Pt3ZnSb2 (1 1 0) (Cmcm) | ML-r²SCAN | E_ads of OOH (r2SCAN) 3.73 eV
CaNi6ThGa10 (0 0 1) (Pm) | an ML model of the study of adsorption in HSE06 (starting from r2SCAN+rVV10's structures) | H adsorption energy (HSE06) -0.40 eV
Ta4CoP (I422), (112) surface | ML-RPBE | oxygen adsorption energy calculated with the RPBE functional -2.44 eV
titanium dinitride (0001) (P6/mmm) | ML-RPBE | nitrogen adsorption energy calculated with the RPBE functional 1.48 eV
SiRhGe2 (2-1-16) (R-3) | an ML model of the study of adsorption in HSE06 (starting from r2SCAN's structures) | energy of adsorption of CO from the Heyd–Scuseria–Ernzerhof (HSE06) functional -0.84 eV
Rb4InGaC2O9 (1 1 0) (P-1) | an ML model of the study of adsorption in HSE06+D4 (starting from r2SCAN's structures) | ΔE_ads(H2O) at the HSE06-D4 level -0.90 eV
Zr6Zn3Ag7Ge3Pd3 (1 1 1) (P4/mmm) | ML-r²SCAN | E_ads of H2O (r2SCAN) -1.04 eV
HfIr2Ga2 (0001) (P-3m1) | ML-RPBE | hydrogen adsorption energy calculated with the RPBE functional -0.28 eV